Estimates, from a fitted model

For each compound: ML-estimated CTE [10⁻⁶/K]; ML-estimated elastic modulus [GPa]; ML-estimated thermal conductivity [W m⁻¹ K⁻¹]; ML-estimated melting point [K]; ML-estimated hardness H [GPa]
HO2 | 34 19.6 3.0 250 1.23
ZrTiFe2 | 8.0 213 35 1700 6.8
As1.94P0.06O3 | 34 34.0 1.8 620 1.59
Al1.002Zn0.0012Fe0.0018HO2 (#62) | 9 292 11 1400 11.1
NBH10C2 | 32 14.1 2.3 300 1.22
SrCo2Te2O | 16 63 2.0 1300 3.02
PdSrSb (#62) | 17 74 16 1500 3.07
InAs0.84P0.16 | 5.1 73 10 1200 3.86
KNaSeO4 | 32 43.2 1.6 930 1.48
ZrGe (#198) | 10 194 14 2200 8.3
CsO12P3Se2 | 24 51 1.8 840 4.12
Ag0.95Li0.05TlO | 18 30.5 1.0 830 1.43
Be3Ga6Bi4O18 | 7.8 134 2.4 1400 7.2
Ti2AuO | 11 177 11 1900 5.8
Sr3YZr2P5O21 | 7.7 110 2.1 1700 6.8
KEu(SO4)2 | 15 65 3.2 1000 3.88
Ti2AlC0.18N0.82 | 9 284 26 2300 4.46
RbH8S4Cl | 31 12.0 1.1 370 0.64
InAg3As2S6 | 15 37.0 0.31 840 1.21
CeSn | 14 78 5.2 1800 2.14
CsDyF5 | 25 36.2 1.2 820 2.35
Nb0.02Ta0.98 | 6.7 178 56 3200 1.08
Al0.8Zr0.2Ru | 9 263 41 2200 5.9
S(WO4)2 | 14 63 3.1 890 4.19
Ca3Cr2(CO4)3 | 11 133 3.6 1600 6.8
Nb0.2Hf0.8C0.964 | 7.5 470 32 3900 26.8
BaTe2O5 | 18 49.8 1.4 1100 2.65
NdNb3O9 | 7.8 180 1.6 1900 7.9
Co0.38Zn0.62O | 10 133 7.2 1800 5.5
Mo0.22V0.78 | 8 126 34 2000 4.21
NiSO3 | 13 126 5.1 1100 4.99
Fe0.61Mn0.39 | 12 196 15 1600 5.3